Task: estimate the ML-r2SCAN with HSE06 band edges result for TaPd2 on Ge(111) (remark: this method failed a lab check).
Answer: electron barrier 0.62 eV

Task: estimate the ML-r2SCAN with HSE06 band edges result for a TaRh3/BP(001) Schottky junction (remark: this method failed a lab check).
Answer: electron barrier 1.29 eV

Q: What does ML-r2SCAN with HSE06 band edges give for CrP2 on 4H-SiC(000-1) (remark: this method failed a lab check)?
A: The electron barrier is 1.33 eV.

Task: estimate the ML-r2SCAN with HSE06 band edges result for Ti2AlC on Ge(001) (remark: this method failed a lab check).
Answer: electron barrier 0.43 eV

Q: What does ML-r2SCAN with HSE06 band edges give for a V3Pt/β-Ga2O3(-201) Schottky junction (remark: this method failed a lab check)?
A: The electron barrier is -0.16 eV.

Q: What does ML-r2SCAN with HSE06 band edges give for a Mg2Y/ZnO(0001) Schottky junction (remark: this method failed a lab check)?
A: The electron barrier is -0.12 eV.

Task: estimate the ML-r2SCAN with HSE06 band edges result for a MgAu/GaN(10-10) Schottky junction (remark: this method failed a lab check).
Answer: electron barrier 1.26 eV

Task: estimate the ML-r2SCAN with HSE06 band edges result for Ta2Ni on Si(001), with segregated Au (remark: this method failed a lab check).
Answer: electron barrier 0.53 eV

Task: estimate the ML-r2SCAN with HSE06 band edges result for a PtCoO2/H-terminated diamond(110) Schottky junction (remark: this method failed a lab check).
Answer: electron barrier 4.91 eV

Q: What does ML-r2SCAN with HSE06 band edges give for a PtPb4/β-Ga2O3(-201) Schottky junction (remark: this method failed a lab check)?
A: The electron barrier is 0.65 eV.

Q: What does ML-r2SCAN with HSE06 band edges give for a PtGa2/O-terminated diamond(111) Schottky junction (remark: this method failed a lab check)?
A: The electron barrier is 4.33 eV.

Q: What does ML-r2SCAN with HSE06 band edges give for a Mo2N/Si(111) Schottky junction (remark: this method failed a lab check)?
A: The electron barrier is 0.53 eV.

Q: What does ML-r2SCAN with HSE06 band edges give for Yb on Ge(110) (remark: this method failed a lab check)?
A: The electron barrier is 0.60 eV.

Task: estimate the ML-r2SCAN with HSE06 band edges result for a Co2Si/AlN(000-1) Schottky junction (remark: this method failed a lab check).
Answer: electron barrier 2.87 eV

Q: What does ML-r2SCAN with HSE06 band edges give for Ti2In5 on AlN(0001) (remark: this method failed a lab check)?
A: The electron barrier is 2.46 eV.

Q: What does ML-r2SCAN with HSE06 band edges give for an Au3In/CdSe(10-10) Schottky junction (remark: this method failed a lab check)?
A: The electron barrier is 0.06 eV.

Q: What does ML-r2SCAN with HSE06 band edges give for a ZrZn/InP(110) Schottky junction (remark: this method failed a lab check)?
A: The electron barrier is 0.27 eV.

Task: estimate the ML-r2SCAN with HSE06 band edges result for a Pt2Ge/N-terminated diamond(100) Schottky junction (remark: this method failed a lab check).
Answer: electron barrier 3.25 eV

Q: What does ML-r2SCAN with HSE06 band edges give for C49-TiSi2 on AlN(000-1) (remark: this method failed a lab check)?
A: The electron barrier is 2.27 eV.

Q: What does ML-r2SCAN with HSE06 band edges give for a PdPb2/β-Ga2O3(100) Schottky junction (remark: this method failed a lab check)?
A: The electron barrier is 0.35 eV.

Task: estimate the ML-r2SCAN with HSE06 band edges result for ErSb on Si(111) (remark: this method failed a lab check; 4f levels left out).
Answer: electron barrier 0.40 eV

Q: What does ML-r2SCAN with HSE06 band edges give for a Zr2Ag/c-BN(001) Schottky junction (remark: this method failed a lab check)?
A: The electron barrier is 3.09 eV.

Q: What does ML-r2SCAN with HSE06 band edges give for a Nb3Te/GaN(000-1) Schottky junction (remark: this method failed a lab check)?
A: The electron barrier is 0.80 eV.

Q: What does ML-r2SCAN with HSE06 band edges give for a Sc3RuC4/InAlP2(110) Schottky junction (remark: this method failed a lab check)?
A: The electron barrier is 0.86 eV.